Machine-learning estimates, not calculations

formula	space group	case	theory	result
Si-I	-	complex of a V_Si vacancy and an extra, interstitial Co atom	ML-predicted HSE06	binding energy in the neutral charge state 2.11 eV
CdTe	F-43m	vacancy-mediated scandium diffusion, zinc-blende, on Cd's site, paired with a vacancy of Cd, charge -1	ML-predicted r2SCAN	activation energy for migration 1.21 eV
rhombohedral LaAlO3	-	F interstitial paired with an extra, interstitial Fe atom	ML-predicted HSE06	equilibrium binding energy at the conduction band's bottom 0.38 eV
zinc-blende GaAs	F-43m	complex of fluorine at an arsenic site and an In_Ga substitution	ML-estimated HSE06	pair binding energy at total charge 0 0.62 eV
4H-SiC	-	P at a Si site next to an extra, interstitial Ni atom	ML-predicted HSE06	binding energy, neutral complex from neutral partners 0.92 eV
monoclinic HfO2	-	Na_Hf-Fe_i pair	estimated HSE06	binding energy associated with Na_Hf(-3) + Fe_i(+2) → Na_Hf–Fe_i(-1) 2.45 eV
zinc-blende AlAs	-	nearest-neighbor pair of substitutional Si on the Al sublattice and a F atom occupying an As site	ML-HSE06	pair binding energy for a Fermi level at the valence band's top -0.49 eV
TiSi2	Fddd	P hopping via vacancies, C54, on Ti's site, paired with a vacancy of Ti	ML-r2SCAN	migration barrier 3.48 eV
cubic Y2O3	Ia-3	nearest-neighbor pair of Zn at an Y site and Mg replacing an Y atom	ML-estimated HSE06	binding energy (positive if they attract) (Mg_Y(-1) + Zn_Y(-1) → Mg_Y–Zn_Y(-2)) -0.04 eV
diamond	-	Ag on interstitial sites carrying total charge 0	ML-HSE06	migration barrier 1.86 eV
alpha-Al2O3	R-3c	complex of Se in place of one O atom and interstitial O	ML-predicted HSE06	complex binding energy for total charge +1 1.18 eV
fluorite CaF2	-	Ga-on-F substitution next to the H_i defect	ML-HSE06	association energy for Ga_F(+4) + H_i(+1) → Ga_F–H_i(+5) -1.21 eV